Surrogate-model predictions

When a single O atom replacing Si next to the Se-on-C substitution in 3C-SiC is calculated with estimated HSE06, the complex binding energy with E_F at the conduction band's bottom is 2.43 eV.